ML estimates for known or invented materials

When Y3Hf2P9 in Immm is calculated with ML-HSE06, the estimated band gap Eg is 0.00 eV.
When BaVAs2O8 in P21/c, #14 is calculated with ML-HSE06, the estimated band gap Eg is 4.08 eV.
When C15H14Br2O4 in P-1, #2 is calculated with ML-HSE06, the estimated band gap Eg is 3.92 eV.
When RbGa7Sn6O17 in P-1, #2 is calculated with ML-HSE06, the estimated band gap Eg is 3.12 eV.
We ran ML-HSE06 on K7LiTa8Ge8Se40 in C2/c and found that its estimated band gap Eg is 1.84 eV.
We ran ML-HSE06 on CdV2Hf21O48 in C2, #5 and found that its estimated band gap Eg is 3.64 eV.
When KSr3Mg5P5S in P3m1, #156 is calculated with ML-HSE06, the estimated band gap Eg is 2.14 eV.
When CuPtF6 in P-1 is calculated with ML-HSE06, the estimated band gap Eg is 3.37 eV.